Machine-learning estimates, not calculations

* body-centered tetragonal Pa (110) covered by cubic LaPb3 (110): ML-estimated r2SCAN+rVV10 work of separation 2.03 J/m2
* hexagonal TaS2 (0001) covered by cubic Pd13Te3 (111): ML-estimated r2SCAN+rVV10 work of separation 1.48 J/m2
* tetragonal NbP (001) covered by rhombohedral As (0001): ML-estimated r2SCAN+rVV10 work of separation 2.91 J/m2
* CuPd (110) on a CaSnO3 (001) (orthorhombic perovskite type) substrate: ML-estimated r2SCAN+rVV10 (remark: this method failed a lab check: a work of adhesion's change between two substrates) work of separation 1.5 J/m2
* P63/mmc Zr(10-11) on P41212 Ti5Si4(100): ML-estimated r2SCAN+rVV10 work of separation 4.16 J/m2
* Pm-3m Ba3SnO(100) on Cmcm LaRh(001): ML-estimated r2SCAN+rVV10 work of separation 1.48 J/m2
* fcc Cu (110) covered by tetragonal MnIr (112): ML-estimated r2SCAN+rVV10 work of separation 3.53 J/m2
* Pm-3m YMg(110) on Fm-3m Rh(110): ML-estimated r2SCAN+rVV10 work of separation 4.36 J/m2
* Tl (0001) on a HfC (001) (rock salt type) substrate: ML-estimated r2SCAN+rVV10 (remark: this method has passed no lab check, and failed one on pairs that react) work of separation 1.16 J/m2
* I4/mmm NbPd3(112) on Fd-3m ZrMo2(111): ML-estimated r2SCAN+rVV10 work of separation 4.61 J/m2
* Fm-3m Ir(111) on Pm-3m NdCd(111): ML-estimated r2SCAN+rVV10 work of separation 3.82 J/m2
* hexagonal CdSe (10-10) covered by orthorhombic GeSe (100): ML-estimated r2SCAN+rVV10 work of separation 0.35 J/m2
* P3221 SiO2(10-10) on Pnna SnWO4(010): ML-estimated r2SCAN+rVV10 work of separation 1.8 J/m2
* B2 NdZn (110) covered by B1 LaBi (100): ML-estimated r2SCAN+rVV10 work of separation 1.36 J/m2
* Be (0001) on a B-terminated ZrB2 (0001) (aluminium diboride type) substrate: ML-estimated r2SCAN+rVV10 (remark: this method has passed no lab check, and failed one on pairs that react) work of separation 3.97 J/m2
* hexagonal SrCuAs (10-10) covered by B2 TlCl (100): ML-estimated r2SCAN+rVV10 work of separation 0.46 J/m2